# Neural-network predictions for materials that may not exist

* Pt2CoGa [I4/mmm, No. 139]: ML-r2SCAN meta-GGA net magnetization 0.56 μB per atom
* RaCaTl4O8 [Cmmm]: ML-HSE06 hybrid DFT net magnetization 0.00 μB per atom
* ZnGa2GeP4 [I-42m, No. 121]: ML-r2SCAN meta-GGA net magnetization 0.00 μB per atom
* MgHf12PbSi4C6 [P-6]: ML-r2SCAN meta-GGA net magnetization 0.00 μB per atom